These calculated values have been blurred a little, so none is exact.

The barrier to migration in the [0 0 1] direction that approximate HSE06 hybrid DFT assigns to Li_i diffusion in SiO2 (P3_221, No. 154, α-quartz, 1+ charge state) is 0.11 eV.
Turning to substitutional Fe on the Al or Ga site at the Al0.5Ga0.5As/GaAs(001) heterointerface (1.56×10¹⁴/cm²), the approximate HSE06 hybrid DFT interfacial segregation energy relative to bulk Al0.5Ga0.5As amounts to 0.03 eV.
Approximate HSE06 hybrid DFT | Ca on Al's site next to N on O's site in alpha-Al2O3 (R-3c) | binding energy for neutral pair from neutral constituents (energy cost of separating the pair) | about 1.92 eV
Here the conduction band discontinuity ΔEc (positive if higher in Zn0.5Mg0.5S) for ZnS1−xSex (x = 0.0625)/ZnxMg1−xS (x = 0.5), coherently strained to (110)-oriented Zn0.5Mg0.5S is given by approximate HSE06 with spin–orbit coupling as about 0.5 eV.
Density functional theory with approximate r2SCAN meta-GGA puts the E_seg per defect for the B-segregated Σ5(310) GB of W (2-fold cell, interstitial position 1) at about -4.42 eV.
Going by approximate HSE06 hybrid DFT, the metastable (1−/0) thermodynamic transition level below the conduction band edge for a defect pair of a zirconium atom occupying a gallium lattice site and a native oxygen interstitial in β-Ga2O3 should be about 2.25 eV.
Method: approximate HSE06 hybrid DFT; property: binding energy for neutral pair from neutral constituents (energy cost of separating the pair); structure: Sc on Al's site next to interstitial H in wurtzite AlN (P63mc); value: about 0.2 eV.
With exchange and correlation described by approximate r2SCAN meta-GGA, the (1−/1+) thermodynamic transition level above the valence band edge for a defect pair of a sulfur substitutional and a fluorine interstitial in α-Ge is about 1.1 eV.
Estimated metastable (1−/0) thermodynamic transition level above the valence band edge for Si on Y's site next to Si on Y's site in cubic Y2O3 (Ia-3) (remark: the host may rearrange around Si_Y–Si_Y(0)) (approximate r2SCAN meta-GGA): 3.83 eV.
